Estimates for ideal, clean interfaces

compound & method & work of separation [J/m^2] \\
\hline
cubic Mo(111)/tetragonal IrO$_{2}$(110) stack & ML-predicted r2SCAN+rVV10 & 3.75 \\
orthorhombic ZrSi$_{2}$(001)/rhombohedral PdCoO$_{2}$(0001) stack & ML-predicted r2SCAN+rVV10 & 5.14 \\